Estimated by a model fitted to DFT

When the B_{Si}–Sr_{Si} complex in β-Si₃N₄ is calculated with estimated HSE06 (remark: shallow levels aren't counted), the trap level Et − Ev (-2/-1) is 2.24 eV.